Estimates, from a fitted model

For each compound: ML-estimated band gap energy [eV]; ML-estimated microhardness [gigapascals]
HgCl0.96Br0.04: 3.37, 0.27
N4C: 4.62, 1.8
Sb2Se5: 1.29, 0.73
Zn0.03Co0.97Sb2O6: 1.93, 9
Al0.1Ga1.9O3: 5.06, 14
AsTeS2F6: 2.84, 1.3
FeAgP2Sb6: 0.21, 3.6
Ti0.99Y0.01Se2: 0.06, 1.4
Hg0.94Cd0.06O: 2.16, 1.8
Fe2Se0.06S2.94O8: 3.09, 3.1
Tl2Te0.96Se0.04Cl6: 2.43, 0.69
Al8K2Se13: 3.33, 2.5
MnCO4: 2.18, 6.4
Ba0.48Pb0.52Se: 1.50, 1.2
Sn2Eu3K2O8: 2.18, 5.5
ScRb2YbS4: 2.59, 2.4